Surrogate-model predictions

[ML-HSE] zircon (ZrSiO₄), pair made of a Mg atom occupying a Zr lattice site and a C atom occupying an O lattice site (remark: shallow levels aren't counted): E(2-/3-) - E_VBM = 4.57 eV
[ML-r²SCAN] monoclinic HfO₂, migration of the Be_Hf–Va_Hf pair, q=-6: migration barrier = 1.82 eV
[ML-estimated HSE] zinc-blende InP (F-43m), Sb on In's site next to interstitial Li (remark: shallow levels aren't counted): E(2+/1+) - E_VBM = 1.11 eV
[ML-HSE] wurtzite ZnO, pair made of a Sb atom occupying a Zn lattice site and a Fe atom occupying a Zn lattice site: binding energy Eb (Fermi energy at the valence band edge, isolated defects minus complex) = -1.28 eV
[ML-estimated HSE] CdTe (F-43m), S migration by the vacancy mechanism, zinc-blende, on Te's site, paired with a vacancy of Te, charge +2: migration barrier = 1.14 eV
[ML-HSE] α-Al2O3 (R-3c), Li on Al's site next to Si on Al's site: binding energy Eb (Li_Al²⁻ + Si_Al¹⁻ → (Li_Al–Si_Al)³⁻, isolated defects minus complex) = -0.32 eV
[ML-estimated HSE] rock-salt MgO, pair made of a K atom occupying a Mg lattice site and a C atom occupying a Mg lattice site: binding energy Eb (C_Mg²⁺ + K_Mg¹⁺ → (C_Mg–K_Mg)³⁺, isolated defects minus complex) = 0.95 eV
[ML-predicted HSE] HfSiO₄ (I4₁/amd), pair made of the H interstitial and a K atom occupying a Si lattice site (remark: shallow levels aren't counted): E(0/1-) - E_VBM = 2.32 eV
[surrogate HSE] wurtzite GaN (P63mc), C on N's site next to interstitial F: binding energy Eb (neutral pair from neutral constituents, isolated defects minus complex) = 1.78 eV
[ML-HSE] zinc-blende SiC, pair made of a vacant Si site and a Cl atom occupying a Si lattice site: binding energy Eb (Cl_Si⁰ + Va_Si¹⁻ → (Cl_Si–Va_Si)¹⁻, isolated defects minus complex) = 2.11 eV
[surrogate r²SCAN] wurtzite BeO, Nb diffusing interstitially, q=+2: migration barrier = 1.95 eV
[surrogate HSE] CaF₂ (Fm-3m), pair made of a W atom occupying a Ca lattice site and a C atom occupying a F lattice site (remark: shallow levels aren't counted): E(2+/1+) - E_VBM = 3.73 eV